Estimates for ideal, clean interfaces

Fm-3m Cu(111) on P63/mmc V2AlC(0001) / estimated r2SCAN+rVV10 / work of separation: 4.3 J/m2
P4/mbm Nb3Si2(100) on I-42d CuInSe2(110) / estimated r2SCAN+rVV10 (remark: this method failed a lab check: work of separation) / work of separation: 2.4 J/m2
cubic LaSe (100)/orthorhombic PtGe (011) / estimated r2SCAN+rVV10 / work of separation: 1.9 J/m2
P63/mmc Li3As(0001) on Pna21 CdP2(100) / estimated r2SCAN+rVV10 / work of separation: 0.9 J/m2
β-Co (111)/orthorhombic PtGe (011) / estimated r2SCAN+rVV10 / work of separation: 2.7 J/m2
TaN (10-10) (P-6m2)/SiO$_{2}$ (100) (P4$_{1}$2$_{1}$2) / estimated r2SCAN+rVV10 (remark: this method failed a lab check: work of separation) / work of separation: 1.9 J/m2
CrSi2-type TaGe$_{2}$ (0001)/NaCl-type TbN (100) / estimated r2SCAN+rVV10 (remark: this method failed a lab check: work of separation) / work of separation: 2 J/m2
body-centered cubic Mo (110)/tetragonal MgF$_{2}$ (100) / estimated r2SCAN+rVV10 (remark: this method failed a lab check: work of separation) / work of separation: 0.7 J/m2